Machine-learning estimates, not calculations

{"formula": "Im-3m Nb(111) on P-3m1 CaMg2Sb2(0001)", "xc": "estimated r2SCAN+rVV10", "remark": "this method failed a lab check: work of separation", "work of separation [J/m²]": 2.52}
{"formula": "Pm-3n V3Ge(110) on top of R-3m RbLaO2(10-14)", "xc": "estimated r2SCAN+rVV10", "remark": "this method failed a lab check: work of separation", "work of separation [J/m²]": 1.68}
{"formula": "Immm LiC(011) on top of P-3m1 MgI2(01-11)", "xc": "estimated r2SCAN+rVV10", "work of separation [J/m²]": 0.34}
{"formula": "P4/nmm ZrSiS(001) on top of I4/mcm Ta2B(001)", "xc": "estimated r2SCAN+rVV10", "work of separation [J/m²]": 3.01}
{"formula": "Fd-3m LaRh2(100) on top of F-43m GaAs(110)", "xc": "estimated r2SCAN+rVV10", "remark": "this method failed a lab check: work of separation", "work of separation [J/m²]": 2.1}
{"formula": "Pm-3m LuMg(100) on top of P6_3/mmc ZrNi3(0001)", "xc": "estimated r2SCAN+rVV10", "work of separation [J/m²]": 3.42}
{"formula": "TiAl(101)/Sr-terminated SrSnO3(010) (orthorhombic perovskite type)", "xc": "estimated r2SCAN+rVV10", "remark": "this method failed a lab check: a work of adhesion's change between two substrates", "work of separation [J/m²]": 1.27}
{"formula": "Pm-3m SrTl(110) on top of P4/mmm BaNb7O9(001)", "xc": "estimated r2SCAN+rVV10", "work of separation [J/m²]": 1.09}
{"formula": "Pnma Ni2Ge(101) on P63/mmc MnBi(10-10)", "xc": "estimated r2SCAN+rVV10", "work of separation [J/m²]": 1.9}
{"formula": "P6_3mc BeO(10-10) on top of Pnma CsPbBr3(010)", "xc": "estimated r2SCAN+rVV10", "work of separation [J/m²]": 0.6}
{"formula": "I4/mmm KrF2(101) on top of P-43m Cu3NbS4(100)", "xc": "estimated r2SCAN+rVV10", "work of separation [J/m²]": 0.65}
{"formula": "Pnma ZrGe(010) on top of F-43m BN(100)", "xc": "estimated r2SCAN+rVV10", "remark": "this method failed a lab check: work of separation", "work of separation [J/m²]": 2.56}